These calculated values have been blurred a little, so none is exact

compound & symmetry & system & functional & remark & result \\
\hline
Au & Fm-3m & vacancy-assisted Mo on Au sites (with V_Au), fcc & approximate r2SCAN & - & energy barrier for diffusion (excluding formation) (in all three dimensions) 1.38 eV \\
AlAs & F-43m & migration of interstitial Si, zinc-blende, charge +2 & approximate r2SCAN & At the highest saddle the closed shell isn't the lowest electronic state & kinetic barrier to long-range diffusion (in all three dimensions) 2.11 eV \\
Si & - & H(i)(-1), diamond-cubic & approximate r2SCAN & - & activation energy for migration (in all three dimensions) 0.34 eV \\
InP & - & vacancy-assisted Si on In sites (with V_In) in the -2 charge state, zinc-blende & approximate r2SCAN & - & energy barrier for diffusion (excluding formation) (in all three dimensions) 2.94 eV \\
TiO2 & I41/amd & Ru interstitial, q = +2, anatase & approximate HSE06 & - & rate-limiting migration barrier (in all three dimensions) 2 eV \\
HfO2 & - & La on interstitial sites with charge +3, polar orthorhombic & approximate HSE06 & In r2SCAN a form with the displaced host atom further from the guest, or the host further rearranged, lies up to 0.3 eV below the lowest compact form; The r2SCAN search in 96 sites also met a path whose top is at only about 2.9 eV & migration energy (along [0 0 1]) 3.38 eV \\
SiC & - & substitutional B on the C sublattice diffusing with a C vacancy carrying total charge -1, 4H & approximate r2SCAN & - & diffusion barrier (within the (0 0 1) plane) 4.25 eV \\
ZnSe & - & +3 state of Se-site Cl with an adjacent Se vacancy, zinc-blende & approximate HSE06 & The guest and the vacancy have formal charges of one sign, so they may repel, and be kept together only by the definition & long-range migration barrier (in all three dimensions) 1.67 eV \\
Al & - & vacancy-assisted Sn on Al sites (with V_Al), fcc & approximate r2SCAN & - & hopping barrier for long-range diffusion (in all three dimensions) 0.72 eV \\
InGaAs2 & P-4m2 & C_int, q = +2, ordered zinc-blende & approximate HSE06 & - & long-range migration barrier (within the (0 0 1) plane) 1.44 eV \\
InGaZnO4 & P2/m & interstitial Ca diffusion, ordered crystalline, charge +2 & approximate r2SCAN & - & long-range migration barrier (along [0 1 0]) 1.33 eV \\
GaP & F-43m & interstitial Ti diffusion, zinc-blende, charge +1, unpaired electrons: 3 & approximate HSE06 & - & migration barrier (in all three dimensions) 1.98 eV \\
zinc-blende GaAs & - & vacancy-assisted Te on As sites (with V_As), q = +2 & approximate r2SCAN & The guest and the vacancy have formal charges of one sign, so they may repel, and be kept together only by the definition; The lowest form's or the saddle's largest moves, in the smaller cell and then in HSE06, add up to over 0.8 Å, so HSE06's value is less sure & rate-limiting migration barrier (in all three dimensions) 2.94 eV \\
AlN & P63mc & mobile interstitial Hf carrying total charge +2, wurtzite & approximate HSE06 & - & migration energy (within the (0 0 1) plane) 1.87 eV \\
YF3 & - & interstitial Hf, q = +4, orthorhombic & approximate r2SCAN & The lowest form's or the saddle's largest moves, in the smaller cell and then in HSE06, add up to over 0.8 Å, so HSE06's value is less sure & hopping barrier for long-range diffusion (along [0 1 0]) 1.43 eV \\
rutile GeO2 & - & +2 state of C atom at an interstitial site & approximate r2SCAN & - & kinetic barrier to long-range diffusion (in all three dimensions) 3.71 eV \\
BeO & P63mc & vanadium migration by the interstitial mechanism, wurtzite, charge +2, unpaired electrons: 3 & approximate r2SCAN & - & migration barrier in the (0 0 1) plane 1.11 eV \\
HfZrO4 & Pc & interstitial Cr diffusion, ordered ferroelectric, charge 0, unpaired electrons: 2 & approximate HSE06 & If the spin changes on the way, to 4 unpaired electrons, the barrier in r2SCAN could be as low as 1.94 eV; If the spin changes on the way, to 4 unpaired electrons, the barrier in HSE06 could be as low as 1.79 eV & migration barrier (along [1 0 0]) 2.42 eV \\
Ti & P63/mmc & Mn_Ti bound to a nearest-neighbour Ti vacancy, hcp & approximate r2SCAN & - & migration energy (within the (0 0 1) plane) 0.9 eV \\
ZrSiO4 & I41/amd & H migration by the interstitial mechanism, zircon-type, charge +1 & approximate HSE06 & - & long-range migration barrier (along [0 0 1]) 0.69 eV \\
In2O3 & Ia-3 & migration of interstitial Li, bixbyite, charge +1 & approximate HSE06 & - & activation energy for migration (in all three dimensions) 0.49 eV \\
bixbyite Sc2O3 & - & N_int with charge +3 & approximate r2SCAN & - & migration barrier (in all three dimensions) 0.71 eV \\
La2O3 & - & -1 state of interstitial Br, hexagonal & approximate HSE06 & - & migration energy (within the (0 0 1) plane) 1.28 eV \\
α-quartz SiO2 & - & -1 state of diffusing P interstitials & approximate HSE06 & - & migration barrier (along [0 0 1]) 1.33 eV \\
Ga2O3 & - & -2 state of Ti(Ga) diffusing via V(Ga), β-phase & approximate r2SCAN & - & kinetic barrier to long-range diffusion (along [0 1 0]) 2.69 eV \\
ZrO2 & P21/c & Fe migration by the interstitial mechanism, monoclinic, charge +3, unpaired electrons: 3 & approximate r2SCAN & If the spin changes on the way, to 5 unpaired electrons, the barrier in r2SCAN could be as low as 2.87 eV; If the spin changes on the way, to 5 unpaired electrons, the barrier in HSE06 could be as low as 2.59 eV & migration barrier (along [1 0 1]) 2.95 eV \\
BAs & F-43m & migration of interstitial La, zinc-blende, charge +3 & approximate r2SCAN & r2SCAN's barrier changed by -0.31 eV from the smaller supercell to the larger, so it may not be converged in the cell's size; The final single points moved r2SCAN's barrier by +0.19 eV, so it depends on the k-points, or on which electronic state a run finds & kinetic barrier to long-range diffusion (in all three dimensions) 2.32 eV \\
litharge-type SnO & - & C on the O site paired with a O vacancy carrying total charge 0 & approximate HSE06 & - & diffusion barrier (within the (0 0 1) plane) 1.18 eV \\
GaSb & F-43m & Zn substituting Ga and migrating via a Ga vacancy, q = -4, zinc-blende & approximate r2SCAN & The guest and the vacancy have formal charges of one sign, so they may repel, and be kept together only by the definition & migration enthalpy (in all three dimensions) 1.73 eV \\
wurtzite ZnO & - & Ga_Zn bound to a nearest-neighbour Zn vacancy [-1] & approximate HSE06 & - & activation energy for migration (within the (0 0 1) plane) 1.37 eV \\
WSe2 & - & diffusing Zr interstitials in charge state +2, bulk 2H, unpaired electrons: 2 & approximate r2SCAN & r2SCAN's barrier changed by -0.15 eV from the smaller supercell to the larger, so it may not be converged in the cell's size & long-range migration barrier (within the (0 0 1) plane) 0.8 eV \\
Cu2O & Pn-3m & Zn migration by the interstitial mechanism, cuprite, charge 0 & approximate r2SCAN & - & migration energy (in all three dimensions) 0.36 eV \\